{"compound": "BaSr3Zr4O12", "space_group": "Pm, #6", "system": "T/K = 300", "method": "ML-r2SCAN", "isotopically pure lattice thermal conductivity [W/(m K)]": 2.8}
{"compound": "Ag2VF6", "space_group": "P42/mnm, #136", "system": "T/K = 300", "method": "ML-r2SCAN+U", "isotopically pure lattice thermal conductivity [W/(m K)]": 0.9}
{"compound": "KBaMn3As3", "space_group": "P4/nmm, #129", "system": "T/K = 300", "method": "ML-r2SCAN+rVV10", "isotopically pure lattice thermal conductivity [W/(m K)]": 4}
{"compound": "Ca2V2O7", "space_group": "C2/m, #12", "system": "T/K = 300", "method": "ML-r2SCAN", "isotopically pure lattice thermal conductivity [W/(m K)]": 4}